These calculated values have been blurred a little, so none is exact

[approximate HSE] 4H-silicon carbide in P6_3mc, no. 186, substitutional boron impurity at the carbon site adjacent to a substitutional scandium impurity at the silicon site (remark: B_C–Sc_Si(+3) can rearrange into a lower defect; B_C–Sc_Si(+3) has rearranged away from the named sites; B_C–Sc_Si can rearrange into a lower defect): E_bind (energy released on pairing) for EF at the VBM = 1.78 eV